Approximate values from a learned model for possibly hypothetical materials (not calculations)

SrCa3(CO3)4 (space group R32) by ML-DFT (r2SCAN) -> clamped-ion dielectric permittivity ε(∞) 2.63
CdBe3O4 (space group I-42m) by ML-hybrid DFT (HSE06) -> clamped-ion dielectric permittivity ε(∞) 3.44
LaCrSeO6 (space group P-31c) by ML-hybrid DFT (HSE06) -> clamped-ion dielectric permittivity ε(∞) 3.96
Na3LaTi2Nb2O12 (space group Pn-3) by ML-hybrid DFT (HSE06) -> clamped-ion dielectric permittivity ε(∞) 5.11
HfIrF6 (space group Fm-3m) by ML-r2SCAN+U and HSE06 -> clamped-ion dielectric permittivity ε(∞) 2.25
BeS2O7 (space group Aea2) by ML-DFT (r2SCAN) -> clamped-ion dielectric permittivity ε(∞) 2.26
tellurium disulfide (space group P-1) by ML-hybrid DFT (HSE06) -> clamped-ion dielectric permittivity ε(∞) 7.52
RbGdMnS3 (space group Cmcm) by ML-DFT (r2SCAN) -> r2SCAN-calculated ε_inf 4.60